| formula | method | unrelaxed work of separation [J/m²] |
|---|---|---|
| monolayer PdSe2 on Ir(110) | ML-r²SCAN+rVV10 | 3.27 |
| TiN(110)/monolayer MoSSe (Se side down) | ML-r²SCAN+rVV10 | 1.11 |